Na4P2Se6 in #2; ML-r2SCAN meta-GGA; direction-averaged coefficient of linear thermal expansion (CLTE) at room temperature 29.3 ×10⁻⁶ K⁻¹
SrLaOF3 in P4/nmm; ML-r²SCAN, quasi-harmonic to first order; mean linear thermal expansion coefficient at room temperature from r2SCAN 16.1 ×10⁻⁶ K⁻¹
BiLaO3 in #31, pair of Bi_La and La_Bi antisite defects, charge: 0; ML-r2SCAN meta-GGA; formation energy of a close antisite pair 0.49 eV
ZnSc3N in #65, (110) slab; ML-r²SCAN+rVV10; surface energy σ 1.81 J/m²
InBiSeS2 in #11; ML-r2SCAN meta-GGA; bulk modulus K 29.8 GPa
amorphous SiO1.71N0.19/single-layer MoS2; ML-r²SCAN with hybrid band edges (remark: a learned potential made the glass; this method failed a lab check); conduction band offset of the insulator with respect to the semiconductor 3.05 eV
Na2USn2S6 in C2/m; ML-r²SCAN+rVV10; enthalpy of formation -1.08 eV/atom
Sn2Zn3P4Te in #119; ML-r²SCAN and r²SCAN+rVV10; static k value 12.5